Estimates, from a fitted model

Columns: ML-estimated formation enthalpy [eV per atom]; ML-estimated volume per atom V₀ [Å³/atom]; ML-estimated fusion temperature [K]; ML-estimated bulk modulus K [GPa]
monoclinic Au4Ni3 (C2/m, No. 12) | 0.02 14.36 1201 171
VCo | -0.18 12.21 1771 199
Li4V2F9 | -3.17 10.57 1095 59
CdH2 | 0.17 12.43 452 28.4
Se2Cu3Au | -0.16 17.57 1116 75
praseodymium dititanate | -3.62 12.41 1980 169
Co3AlO6 | -1.83 9.18 1915 220
monoclinic Mg5CoO6 (C2/m, No. 12) | -2.77 9.50 2251 163
calcium monohydride | -0.43 17.56 1081 37.0
NaMnO4 (Cmcm) | -1.35 14.21 641 24.4
FeSb | -0.08 17.70 1295 84
Ca3Dy2Se3S15 | -1.18 23.0 1003 40.9
CaNa4I2O2 | -1.85 22.4 1097 32.0
ErClS | -2.47 26.2 1560 31.5
GaP2BrO6 | -2.26 14.29 995 44.1
Nb4Sn2Te5 | -0.50 24.6 1519 64
Rb6MnH8 | -0.26 23.3 705 14.1
NaH2NO3 | -0.90 11.27 490 20.3
Ba3Zr2Br6O22 | -1.20 16.28 992 37.7
selenium(VI) fluoride | -1.62 14.77 154 6.9
cubic NaH2ClO (Pm-3m, No. 221) | -1.47 13.62 592 23.2
CaCe2S5 | -2.25 23.1 1796 68
Zn2S4Si | -0.97 20.4 1435 60
scandium sesquiselenide | -1.91 23.9 1813 56
GePt2 | -0.39 16.12 1487 198
Cs2O13Se4 | -1.01 18.03 589 18.7
AsO4As3 | -1.04 17.43 645 15.5
ZnN4O10 | -0.42 12.69 463 21.5
Hf2Ni3 | -0.50 14.75 1577 157
Cu0.78Cr2Zn0.22S4 | -0.81 17.35 1519 93
NaCu5 (P6/mmm) | 0.02 14.20 1110 90
Tl3SnBr5 | -0.88 33.4 618 18.0